Estimates from a network trained on simulations for materials that may not exist (not calculations)

crystal	symmetry	theory	resistivity ρ at 300 K [uOhm cm]
NaPtSi2Al4	P4/mmm, no. 123	ML-DFT-r2SCAN	18.3
TiTaB	C2/m, no. 12	ML-DFT-r2SCAN	26.7
Fe6Sn5Bi	P-62m, no. 189	ML-DFT-r2SCAN	37.2
Y3Bi2O	P4/nmm, no. 129	ML-DFT-r2SCAN	59
CeCrGe3	P6_3/mmc, no. 194	ML-DFT-r2SCAN	90
Ru2ZrGe	Fm-3m, no. 225	ML-PBEsol+SOC	29.2
Na2TaWO6	R32, no. 155	ML-DFT-r2SCAN	22.0
Sn4Te3Se	Pm-3m, no. 221	ML-DFT-r2SCAN	59
K2YO2	P-3m1	ML-DFT-r2SCAN	6.3
La3Mg3Co2	C2/m, no. 12	ML-DFT-r2SCAN	89
ZrGa3	I4/mmm	ML-DFT-r2SCAN	12.3
CaMg6Zn2	P-31m	ML-DFT-r2SCAN	11.6